amorphous Si-La-Y-Ba-O-N (cation ratio Si:La:Y:Ba = 71:16:7:6, N/(N+O) = 0.16)
functional: ML-r²SCAN with HSE06's shift
remark: a learned potential made the glass; this method failed a lab check
estimated optical gap E_opt from Tauc extrapolation: 5.43 eV

LaSe on Si(110)
functional: ML-r²SCAN with HSE06 band edges
remark: this method failed a lab check
Schottky barrier height for electrons: 0.71 eV

Sn3Ir9V3Si2 (space group P-62m)
functional: ML-r2SCAN
intraband plasma frequency: 2.38 eV

In0.125Al0.1875Ga0.6875As/HgxZn1−xSe (x = 0.0625) heterojunction, pseudomorphic on GaAs(001)
functional: ML-HSE06 with spin–orbit coupling
remark: this method failed a lab check
E_c(Hg0.0625Zn0.9375Se) - E_c(In0.125Al0.1875Ga0.6875As): -0.08 eV

SrMgSe2 (space group Pmm2)
functional: ML-HSEsol
remark: without LO-TO splitting
ω_max(Γ): 285 cm⁻¹

Ir(110)/single-layer arsenene
functional: ML-r²SCAN+rVV10
unrelaxed work of separation W_sep: 3.41 J/m2

(021)-oriented Pt2Sn2Ga2Hf3 surface (space group Cmmm)
functional: ML-r2SCAN
work function φ: 4.23 eV

I2Ge (space group Fm-3m), Fe on Ge's site
functional: ML-r²SCAN with HSE06 band edges
remark: further charges may be stable
E(+1/0) - E_VBM: 0.38 eV

HfO2/MoRu interface
functional: ML-r2SCAN
remark: a learned potential made the glass; this method failed a lab check
effective work function: 4.05 eV

crystalline Ni3Al on amorphous SiO2
functional: ML-r2SCAN
remark: a learned potential made the glass; this method failed a lab check
effective work function: 4.55 eV

V2MgO6 (space group P21/c)
functional: ML-r2SCAN
effective mass of holes: 3.7 m0

Ti4B2N (space group Pmn21), (110) surface
functional: ML-r2SCAN
γ_surf: 2.76 J/m2

(001)-oriented Sc14Cu10Si7SbPd4 surface (space group P4/mmm)
functional: ML-r²SCAN+rVV10
γ_surf: 1.39 J/m2

C2/m Al2O3(100) on Aea2 Si2CN4(100)
functional: ML-r²SCAN+rVV10
remark: this method failed a lab check
work of separation (WoS): 1.06 J/m2

Ge2C (space group C2/m)
functional: ML-r2SCAN
formation enthalpy: 0.15 eV/atom

CaAg2TiS4 (space group I-42m)
functional: ML-r2SCAN
bulk modulus B_0: 54 GPa

Ca2HfS4 (space group P-1)
functional: ML-r2SCAN
formation enthalpy: -2.14 eV/atom

Rb10Ag3O4 (space group R-3m)
functional: ML-r²SCAN+rVV10
estimated E_gap: 0.00 eV

ScPd2Ga/Si(110) Schottky contact, with segregated Te
functional: ML-r2SCAN
interface energy: 0.54 J/m2

ordered Cs2Hg1.5Zn1.5GeSe6 (space group C2)
functional: ML-r2SCAN
mean κ_lat at 300 K with no phonon–isotope scattering (r2SCAN phonon BTE): 0.33 W/(m K)

amorphous Sc0.36Y0.34Zr0.22La0.08Ox
functional: ML-r2SCAN
remark: a learned potential made the glass
static relative permittivity ε_r: 21.3

Pm-3m HoHg(100) on I41md NbP(001)
functional: ML-r²SCAN+rVV10
remark: this method failed a lab check
work of separation (WoS): 3.63 J/m2

ordered Ga0.5Al0.5F3 (space group R-3), substitutional sulfur on the fluorine site
functional: ML-r²SCAN with HSE06 band edges
remark: further charges may be stable
E(0/−1) - E_VBM: 6.14 eV

BaSr8Te14PtO52 (space group I-4)
functional: ML-HSE06
estimated E_gap: 2.91 eV

BiInLa2Se3O3 (space group C2/c), selenium self-interstitial, in the growth that favours it most
functional: ML-r²SCAN with HSE06 band edges
remark: further charges may be stable
defect formation energy at mid-gap: 2.03 eV

(001)-oriented IrRhSrAs2 surface (space group I-4m2)
functional: ML-r2SCAN
γ_surf: 0.63 J/m2

In2NiMg (space group Cmcm), one magnesium and one nickel atom with their lattice sites swapped, charge: 0
functional: ML-r2SCAN
energy cost of swapping two nearby atoms: 1.27 eV

W2MoSe3S3 (space group Cmc21)
functional: ML-r²SCAN+rVV10
estimated E_gap: 1.03 eV

PdSi/F-terminated diamond(001) Schottky contact
functional: ML-r2SCAN
interface energy: -2.87 J/m2

Sc2CaS4 (space group P21/c)
functional: ML-r²SCAN, quasi-harmonic to first order
r²SCAN orientation-averaged coefficient of linear thermal expansion at 300 K: 12.6 10⁻⁶/K

V3PN (space group Pm)
functional: ML-r2SCAN
remark: without LO-TO splitting
ω_max(Γ): 651 cm⁻¹

In0.5Al0.3125Ga0.1875As/In0.875Ga0.125P on InP(001)
functional: ML-HSE06 with spin–orbit coupling
remark: this method failed a lab check
E_v(In0.5Al0.3125Ga0.1875As) - E_v(In0.875Ga0.125P): 0.24 eV